crystal & symmetry & system & functional & remark & result \\
\hline
monolayer h-BN on Tl(10-10) & - & - & ML-r2SCAN+rVV10 & - & work per unit area to rigidly separate the interface 0.26 J m⁻² \\
AlGaAs (Al fraction 0.0625)/AlAsSb (Sb fraction 0.1875), strained to In0.8125Ga0.1875P (110) & - & - & ML-HSE06+SOC & this method failed a lab check & valence-band offset (Al0.0625Ga0.9375As minus AlAs0.8125Sb0.1875) 0.31 eV \\
Li3BaAsS4 & Pna21, #33 & - & ML-r2SCAN meta-GGA & - & predicted VBM–CBM gap 2.43 eV \\
CsF & Fm-3m & - & ML-GGA-PBEsol & - & predicted VBM–CBM gap 5.39 eV \\
bcc W & - & dilute Co dopant & ML-r2SCAN meta-GGA & - & impurity solution energy relative to its pure element 1.19 eV \\
NbCoPt2 & P4/mmm & (112) surface & ML-r2SCAN meta-GGA & - & electron work function 4.86 eV \\
amorphous iron-nickel-tungsten alloy (79 at.% Fe, 14 at.% Ni and 7 at.% W) & - & - & ML-r2SCAN meta-GGA & a learned potential made the glass & energy of formation ΔEf 0.17 eV atom⁻¹ \\
ordered TiZn0.5Cd0.5TeO6 & R-3m, #166 & - & ML-r2SCAN meta-GGA & - & modulus of elasticity in shear 64 GPa \\
Cr2Zn5Mg2B6N14 & I-42m, #121 & arsenic atom occupying a chromium lattice site & ML-DD-RSH-CAM & further charges may be stable & charge-state transition level (+/0) referenced to the VBM 1.71 eV \\
WRh3 on ZnTe(001) & - & - & ML-r2SCAN with HSE06 band edges & this method failed a lab check & n-type barrier height 1.54 eV \\
Dy8Rh5C12 & C2/m & (001) surface & an ML model of the study of adsorption in HSE06 (starting from r2SCAN+rVV10's structures) & - & HSE06-calculated sulfur adsorption energy ΔE_S -2.27 eV \\
β-AlGaO3/β-AlIn0.25Ga0.75O3 on β-Al1.25Ga0.75O3(−201) & - & - & an ML model of a dielectric-dependent hybrid+SOC & this method failed a lab check & conduction-band offset (β-AlIn0.25Ga0.75O3 minus β-AlGaO3) -0.30 eV \\
amorphous tantalum-tellurium-sulfur (35 at.% Ta, 43 at.% Te and 22 at.% S) & - & - & ML-r2SCAN with HSE06's shift & a learned potential made the glass; this method failed a lab check & predicted Tauc gap 1.59 eV \\
hexagonal Ti (0001)/hexagonal MgTe (10-10) interface & - & - & ML-r2SCAN+rVV10 with HSE06 band edges & this method failed a lab check & n-type barrier height 1.04 eV \\
Sn2HfS6 & P63/mmc, #194 & neutral tin vacancy, μ_Sn at the Sn-rich limit & ML-r2SCAN meta-GGA & - & defect formation enthalpy ΔHf 3.72 eV \\
tetragonal AgAlSe2 (101)/orthorhombic ZnSiN2 (010) junction & - & - & ML-r2SCAN+rVV10 & this method failed a lab check & W_sep 1.11 J m⁻² \\
orthorhombic Si2CN4 (100)/trigonal La2O2S (0001) junction & - & - & ML-r2SCAN+rVV10 & this method failed a lab check & W_sep 1.65 J m⁻² \\
La13In2Te10IrRh3 & P3m1, #156 & - & ML-GGA-PBEsol & - & E_f -1.28 eV atom⁻¹ \\
InHfCu2 & Fm-3m, #225 & - & ML-PBEsol+SOC & - & ρ(300 K) 12.9 μΩ·cm \\
Bi5Pr3O12 & I-43m, #217 & - & ML-HSE06 hybrid DFT & - & optical dielectric constant 4.51 \\
amorphous Se76Si12W12 oxide & - & - & ML-r2SCAN+rVV10 & a learned potential made the glass & energy of formation ΔEf -1.44 eV atom⁻¹ \\
InSbS3 & Pnma & C on Sb's site & ML-r2SCAN+rVV10 with HSE06 band edges & further charges may be stable & charge-state transition level (0/−) referenced to the VBM 0.76 eV \\
Co2Y5B6 & R-3m, #166 & (0001)-oriented surface & ML-r2SCAN meta-GGA & - & electron work function 3.51 eV \\
PtFe3P4 & Pm, #6 & (101)-oriented surface & ML-RPBE & - & electron work function 4.92 eV \\
Mg15Te4Se11 & P3m1, #156 & - & ML-QSGW & - & predicted VBM–CBM gap 3.18 eV \\
InAlCuO4 & P-1, #2 & - & ML-r2SCAN+U & - & predicted VBM–CBM gap 1.85 eV \\
KAgLa2Br8 & P63/m & - & ML-r2SCAN+rVV10 & - & E_f -1.94 eV atom⁻¹ \\
MnTe2B2 & I4/mmm, #139 & - & ML-r2SCAN, quasi-harmonic to first order & - & r2SCAN-calculated average linear thermal expansivity at T = 300 K 12.9 ppm/K \\
Al2VAgS6 & P2/c, #13 & - & ML-HSE06 hybrid DFT & - & predicted VBM–CBM gap 0.73 eV \\
FeP4O12 & P-1 & - & ML-PBEsol+U & without LO-TO splitting & highest Γ-point phonon frequency 1271 cm-1 \\
GaCo5Cu2 & Pbam, #55 & (201)-oriented surface & ML-r2SCAN meta-GGA & - & surface energy σ 1.88 J m⁻² \\
Mg2Cu2ZrY & P-6m2, #187 & - & ML-r2SCAN meta-GGA & - & modulus of elasticity in shear 29.9 GPa \\